Surrogate-model predictions

| Compound | Space group | System | Method | Remark | Result |
|---|---|---|---|---|---|
| 4H-carborundum | - | Ge on the Si site adjacent to Be on the C site (GeSi–BeC) | estimated HSE06 | - | binding energy of the complex (EF = Ev + Eg/2, positive means attraction) 0.21 eV |
| wurtzite GaN | P63mc | O on N's site next to interstitial Ga | ML-HSE06 | - | binding energy of the complex ((O(N)-Gaᵢ)⁺ formed from O(N)⁺ + Gaᵢ⁺ + e⁻, positive means attraction) 0.4 eV |
| monoclinic HfO2 | P21/c | interstitial Cu next to interstitial N | surrogate HSE06 | shallow levels aren't counted | charge-state transition level (4+/3+) referenced to the VBM 1.49 eV |
| CuAu-I ordered InGaAs₂ | - | Ga interstitial adjacent to Mg on the Ga site (Gaᵢ–Mg(Ga)), ordered mixed crystal | ML-HSE06 | shallow levels aren't counted | charge-state transition level (2+/0) referenced to the VBM 0.63 eV |
| germanium | - | substitutional Te impurity adjacent to a substitutional Si impurity (TeGe–SiGe) | estimated HSE06 | - | binding energy of the complex (neutral defects, positive means attraction) -0.08 eV |
| aluminium nitride | - | S on the N site adjacent to Na on the Al site (SN–NaAl) | surrogate HSE06 | - | binding energy of the complex (neutral defects, positive means attraction) 5.19 eV |
| α-aluminum(III) oxide | R3̄c | Al vacancy adjacent to P on the Al site (VAl–PAl) | surrogate HSE06 | shallow levels aren't counted | charge-state transition level (2+/+) referenced to the VBM 0.79 eV |
| rutile tin(IV) oxide | - | Sn vacancy adjacent to Se on the O site (VSn–SeO) | ML-HSE06 | shallow levels aren't counted | charge-state transition level (2+/+) referenced to the VBM 1.68 eV |
| elemental silicon | - | interstitial C atom adjacent to a substitutional Ti impurity (Cᵢ–Ti(Si)) | ML-predicted HSE06 | - | binding energy of the complex ((Ti(Si)-Cᵢ)⁻ formed from Ti(Si)⁰ + Cᵢ⁻, positive means attraction) 0.72 eV |
| alpha-quartz silicon(IV) oxide | P3₂21 | Zn on the Si site adjacent to Al on the Si site (ZnSi–AlSi) | ML-HSE06 | - | binding energy of the complex ((Al(Si)-Zn(Si))³⁻ formed from Al(Si)⁻ + Zn(Si)²⁻, positive means attraction) -2.07 eV |
| indium monophosphide | - | Si on the In site adjacent to Re on the In site (SiIn–ReIn) | surrogate HSE06 | - | binding energy of the complex (neutral defects, positive means attraction) 0 eV |
| 2H-tungsten(IV) selenide | - | Mn on the W site adjacent to Fe on the W site (MnW–FeW) | ML-estimated HSE06 | - | binding energy of the complex ((Fe(W)-Mn(W))²⁻ formed from Fe(W)²⁻ + Mn(W)⁰, positive means attraction) 0.04 eV |
| bixbyite diindium trioxide | Ia3̄ | Pᵢ diffusion, q=-1 | ML-estimated HSE06 | - | migration barrier 1.72 eV |
| zircon-type ZrSiO₄ | - | Mg on the Zr site adjacent to La on the Zr site (MgZr–LaZr) | ML-HSE06 | shallow levels aren't counted | charge-state transition level (−/2−) referenced to the VBM 1.41 eV |
| Si3N4 | P63/m | Au migration by the interstitial mechanism, β-phase, charge 0 | ML-r2SCAN | - | migration barrier 0.25 eV |
| gallium monoarsenide | - | Te on the As site adjacent to Al on the Ga site (TeAs–AlGa) | ML-estimated HSE06 | - | binding energy of the complex (neutral defects, positive means attraction) -0.01 eV |
| monoclinic zirconium(IV) oxide | P2₁/c | oxygen divacancy (VO–VO) | ML-HSE06 | - | binding energy of the complex ((V(O)-V(O))⁴⁺ formed from V(O)²⁺ + V(O)²⁺, positive means attraction) -0.45 eV |
| β-Ga2O3 | C2/m | Si on Ga's site next to interstitial Co | ML-predicted HSE06 | shallow levels aren't counted | charge-state transition level (3+/2+) referenced to the VBM 2.15 eV |
| TiN | Fm-3m | Cr migration by the vacancy mechanism, rock-salt, on N's site, paired with a vacancy of N | ML-estimated r2SCAN | - | migration barrier 3.67 eV |
| cubic Sc2O3 | Ia-3 | Ti on Sc's site next to interstitial F | estimated HSE06 | shallow levels aren't counted | charge-state transition level (−/2−) referenced to the VBM 5.19 eV |
| magnesium monoxide | - | Nᵢ diffusion, q=0 | estimated r2SCAN | - | migration barrier 1.58 eV |
| zinc monoselenide | - | P on the Se site adjacent to P on the Se site (PSe–PSe) | ML-predicted HSE06 | shallow levels aren't counted | charge-state transition level (0/2−) referenced to the VBM 0.91 eV |
| indium gallium zinc oxide | P2/m | Zn vacancy adjacent to Ta on the In site (VZn–TaIn), ordered mixed crystal | estimated HSE06 | - | binding energy of the complex (p-type limit, EF = Ev, positive means attraction) -0.58 eV |
| fluorite-type nickel disilicide | Fm3̄m | diffusion of Ni-site O via Ni vacancies | ML-r2SCAN | - | migration barrier 2.65 eV |